formula  symmetry  method  electron effective mass along c [m_e]
ordered K1.5Cs0.5Se  No. 72  ML-r2SCAN+rVV10  0.33
TaAgSeO2  No. 18  ML-r²SCAN  0.96
NH4SbMoS4  I-4  ML-r2SCAN+rVV10  1.40
AuMoO2  No. 166  ML-r²SCAN  0.62
KLi6SbO6  No. 166  ML-r²SCAN  0.54
PbTa2Mn2O11  No. 166  ML-r²SCAN  2.01
FrNbF6  No. 166  ML-r²SCAN  23.9
RaCa2B6O12  No. 174  ML-r²SCAN  0.51
LiAlV4O12  C2/c  ML-r²SCAN  3.7
BaLaNiNbO6  No. 2  ML-r2SCAN+U  4.3
Zr2WO4(PO4)2  Pbcn  ML-r²SCAN  4.3
Na3HoGe2O7  No. 176  ML-r²SCAN  0.44
CsNaBr2  R-3m  ML-r2SCAN+rVV10  0.38
TlMgInBr6  No. 149  ML-r2SCAN+rVV10  0.89
Ca3MgTi2O8  No. 14  ML-r²SCAN  2.61
LiTlCaI4  No. 82  ML-r2SCAN+U+rVV10  1.68